Approximate values from a learned model for materials that may not exist:

Crystal	Symmetry	Theory	Result
Co3(PO4)2(OH)3	Pbcn	ML-r2SCAN+U	bulk modulus 93 GPa
(10-3)-oriented ScWMo4 surface	C2/m	ML-r²SCAN	work function 4.2 eV